Surrogate-model predictions

ML-hybrid DFT (HSE06) gives the Be–Zr complex (Be_Ge–Zr_Ge) in α-quartz germanium oxide [P3_121] (remark: shallow levels aren't counted) a transition level above valence band (0/-1) of 2.6 eV.
ML-estimated hybrid DFT (HSE06) predicts that the Fe–H complex (Fe_i–H_i) in elemental silicon (remark: shallow levels aren't counted) has a transition level above valence band (+1/0) of 0.05 eV.
ML-estimated hybrid DFT (HSE06) predicts that the Na–N complex (Na_Ga–N_i) in gallium mononitride (remark: shallow levels aren't counted) has a transition level above valence band (+1/0) of 1.24 eV.
ML-hybrid DFT (HSE06) predicts that the N–Te complex (N_O–Te_O) in α-aluminium oxide [R-3c] (remark: shallow levels aren't counted) has a transition level above valence band (0/-1) of 3.51 eV.